# Machine-learning estimates (not first-principles results)

At the ML-r2SCAN+rVV10 and r2SCAN level, hexagonal Ca<sub>3</sub>SrTe<sub>4</sub> in #194 shows an IR intensity summed over all modes of 2105 km/mol.
At the ML-r2SCAN+rVV10 and r2SCAN level, trigonal AgBa<sub>6</sub>ClH<sub>6</sub>O<sub>4</sub> in #164 shows an IR intensity summed over all modes of 18672 km/mol.
According to ML-r2SCAN+U and HSE06, FeScTaO5 in Pbca has an IR intensity summed over all modes of 8878 km/mol.
According to ML-r2SCAN, rhombohedral KO<sub>12</sub>Sb<sub>3</sub>Zn<sub>4</sub> in #146 has an IR intensity summed over all modes of 11829 km/mol.
At the ML-r2SCAN level, monoclinic Ag<sub>3</sub>AsO<sub>4</sub> in #15 shows an IR intensity summed over all modes of 3184 km/mol.
According to ML-r2SCAN, MoMnO4 in Pnma has an IR intensity summed over all modes of 4416 km/mol.
At the ML-r2SCAN level, monoclinic Ge<sub>2</sub>O<sub>7</sub>Sb<sub>2</sub> in #12 shows an IR intensity summed over all modes of 10316 km/mol.
At the ML-r2SCAN level, orthorhombic Ca<sub>2</sub>LaO<sub>5</sub>Sc in #36 shows an IR intensity summed over all modes of 7692 km/mol.